These calculated values have been blurred a little, so none is exact

β-silicon nitride, complex formed by a vacancy on the silicon sublattice and oxygen in an interstitial position
functional: approximate DFT-HSE06
remark: v_Si–O_i(-2) can rearrange into a lower defect; v_Si–O_i can rearrange into a lower defect; v_Si can rearrange into a lower defect
E_bind (positive if bound) for V_Si[-2] + O_i[0] -> (V_Si–O_i)[-2]: 1.68 eV

4H-silicon carbide (P63mc), complex formed by a substitutional boron impurity at the silicon site and a vacancy on the carbon sublattice
functional: approximate DFT-HSE06
(0/-1) CTL above the VBM: 2.56 eV